Task: estimate the ML-r2SCAN+rVV10 result for ErPSe4 [P-1] (at 300 K).
Answer: frequency below which heat is carried (50%) 27.7 cm-1